crystal & symmetry & functional & result \\
\hline
film of Na$_2$HgO$_2$(110) on Ba$_2$ZrO$_4$(110) & - & ML-r2SCAN+rVV10 with HSE06 band edges & ΔE$_v$ (film relative to the substrate) -0.49 eV \\
Hg$_2$ZnTe$_3$ & Cc, monoclinic & ML-r2SCAN & formation energy per atom -0.32 eV/atom \\